Surrogate-model predictions

With surrogate r²SCAN+rVV10, we obtain for AgI (110) (F-43m) on a BaTiO3 (010) (Amm2) substrate a work of separation of 0.41 J/m². With surrogate r²SCAN+rVV10, we obtain for CoAl(110) on Nb2O5(110) (B-type pentoxide structure) (remark: this method failed a lab check: a work of adhesion's change between two substrates) a work of separation of 1.24 J/m². With surrogate r²SCAN+rVV10, we obtain for P63/mmc Cd(10-10) on P6422 TaSi2(0001) a work of separation of 1.9 J/m². Calculations on FePd (001) (P4/mmm) on a CaI2 (0001) (P-3m1) substrate with surrogate r²SCAN+rVV10 (remark: this method failed a lab check: work of separation) yield a work of separation of 0.38 J/m².